Surrogate-model predictions

We ran ML-predicted HSE06 on a complex of one Se atom in place of a host S atom and a single Li interstitial at nearest-neighbour separation in 2H-WS2 and found that its binding energy of the pair in charge state +1 is -0.09 eV.

We ran ML-predicted HSE06 on a Li_i interstitial beside a P_O substitution in wurtzite ZnO and found that its pair binding energy for a Fermi level at the conduction band's bottom is 0.76 eV.

We ran ML-predicted HSE06 on Co on C's site next to O on C's site in 4H-SiC and found that its binding energy for Co_C(0) + O_C(+2) → Co_C–O_C(+2) is 0.57 eV.

When Si on the B site next to a K_i interstitial in zinc-blende BAs is calculated with surrogate HSE06, the binding energy (positive if they attract) (Si_B(+1) + K_i(+1) + 2 e⁻ → Si_B–K_i(0)) is -0.01 eV.

When Ga substituting for N next to Y substituting for Ga in wurtzite GaN is calculated with estimated HSE06, the energy released by the reaction Ga_N(+1) + Y_Ga(0) → Ga_N–Y_Ga(+1) is 0.33 eV.

We ran ML-estimated HSE06 on the Br_Te-Ge_Zn complex in sphalerite ZnTe and found that its binding energy when E_F lies at the valence band's top is -0.76 eV.

We ran ML-HSE06 on a Ti_Be substitution paired with a beryllium vacancy in wurtzite BeO and found that its pair binding energy (Ti_Be(0) + v_Be(-2) → Ti_Be–v_Be(-2)) is 0.53 eV.

We ran surrogate HSE06 on a N_O substitution next to W substituting for Si in zircon, ZrSiO4 and found that its complex binding energy, N_O(0) + W_Si(+2) → N_O–W_Si(+2) is 0.44 eV.

We ran estimated HSE06 on a complex of Sc replacing a Hf atom and an O interstitial in HfZrO4 [Pc] (an ordered alloy) and found that its complex binding energy with E_F at the conduction band's bottom is -0.04 eV.

We ran estimated HSE06 on the first-neighbour pair formed by Cl substituting for N and the P-on-B substitution in h-BN [P63/mmc] and found that its binding energy with the Fermi level at the conduction band's bottom is 3.46 eV.

We ran ML-HSE06 on a nearest-neighbor pair of a Lu atom occupying an Al site and substitutional F on the O sublattice in α-Al2O3 and found that its binding energy (positive if they attract) (Fermi level at the valence band's top) is -0.16 eV.

When a nearest-neighbor pair of interstitial H and Cl on the O site in bixbyite In2O3 is calculated with estimated HSE06, the complex binding energy for total charge +2 is -0.31 eV.

When one Te atom in place of a host N atom next to one Si atom in place of a host Al atom in wurtzite AlN is calculated with ML-predicted HSE06, the binding energy when E_F lies at the valence band's top is -1.13 eV.

We ran ML-estimated HSE06 on the Li_Sn-Zn_Sn complex in alpha-SnO [P4/nmm] and found that its binding energy (positive if they attract) (between neutral defects) is 0.16 eV.

We ran ML-estimated HSE06 on the Y_Mo substitutional defect next to Li substituting for Mo in 2H-MoS2 [P63/mmc] and found that its binding energy for Li_Mo(-1) + Y_Mo(-1) → Li_Mo–Y_Mo(-2) is 0.82 eV.

When the F_O substitutional defect in the first coordination shell of Li occupying one Si site in orthorhombic Si2N2O is calculated with estimated HSE06, the binding energy (positive if they attract) (between neutral defects) is 5.79 eV.

We ran ML-HSE06 on substitutional Sn on the Ge site adjacent to a single Zn atom replacing Ge in germanium and found that its binding energy for all-neutral constituents is 0.1 eV.

When Cl replacing an As atom next to Te on the As site in CuAu-I ordered InGaAs2 [P-4m2] (an ordered alloy) is calculated with surrogate HSE06, the binding energy, neutral complex from neutral partners is 0.2 eV.

When Fe on Hf's site next to a vacancy of O in polar orthorhombic HfO2 is calculated with estimated HSE06, the complex binding energy, Fe_Hf(0) + v_O(+2) → Fe_Hf–v_O(+2) is 0.64 eV.

When one P atom in place of a host Si atom directly beside F occupying one Si site in zinc-blende SiGe [F-43m] (an ordered alloy) is calculated with ML-predicted HSE06, the energy released by the reaction F_Si(-1) + P_Si(+1) → F_Si–P_Si(0) is 0.8 eV.

We ran surrogate HSE06 on Ba occupying one Cd site directly beside an extra Cr atom between lattice sites in sphalerite-type CdTe and found that its fixed-charge binding energy for Ba_Cd(0) + Cr_i(0) → Ba_Cd–Cr_i(0) is 0.11 eV.

We ran ML-predicted HSE06 on Li at a site normally held by Ga directly beside Cl substituting for O in β-Ga2O3 [C2/m] and found that its binding energy evaluated at the host's own trapped hole's level is 0.79 eV.

When a nearest-neighbor pair of a scandium atom occupying a silicon site and carbon on the silicon site in beta-Si3N4 [P63/m] is calculated with ML-estimated HSE06, the binding energy (positive if they attract) (C_Si(+1) + Sc_Si(0) → C_Si–Sc_Si(+1)) is 1.27 eV.

We ran estimated HSE06 on Si on P's site next to Ta on Ga's site in cubic GaP and found that its binding energy (positive if they attract) (Fermi level at the valence band's top) is 1.03 eV.

We ran estimated HSE06 on Nb on Ca's site next to interstitial F in fluorite CaF2 and found that its defect-pair binding energy for Nb_Ca(0) + F_i(-1) → Nb_Ca–F_i(-1) is 0.32 eV.

When Ca at a Zn site paired with a Cr interstitial in zinc-blende ZnSe is calculated with ML-predicted HSE06, the binding energy (positive if they attract) (Ca_Zn(0) + Cr_i(0) → Ca_Zn–Cr_i(0)) is 0.17 eV.

We ran estimated HSE06 on an interstitial Cr atom paired with a single Nb atom replacing Zr at nearest-neighbour distance in monoclinic ZrO2 and found that its pair binding energy at total charge +4 is -0.41 eV.

When the Ni_i defect next to an interstitial Co atom in silicon is calculated with estimated HSE06, the binding energy (positive if they attract) (Co_i(+1) + Ni_i(0) → Co_i–Ni_i(+1)) is 0.11 eV.

We ran surrogate HSE06 on substitutional arsenic on the indium sublattice paired with zinc in place of one indium atom in zinc-blende InP and found that its binding energy at E_F = the conduction band's bottom is 0.06 eV.

We ran ML-HSE06 on interstitial K in the first coordination shell of one P atom in place of a host Si atom in α-quartz SiO2 and found that its fixed-charge binding energy (q = -2) is 0.51 eV.

When P occupying one C site adjacent to Mo at a site normally held by C in diamond is calculated with ML-HSE06, the binding energy of the pair in charge state -1 is 2.16 eV.

When a complex of a single Se atom replacing As and the Ca_Ga substitutional defect at nearest-neighbour separation in zinc-blende GaAs is calculated with ML-estimated HSE06, the binding energy with the Fermi level at the conduction band's bottom is 0.66 eV.